Rough figures, taken from calculations and perturbed at random

With approximate HSE06, we obtain for the Sr_Hf-Li_i complex in monoclinic HfO2 (remark: at or just beyond a band edge in HSE06) a transition level below conduction band (-1/-2) of -0.01 eV.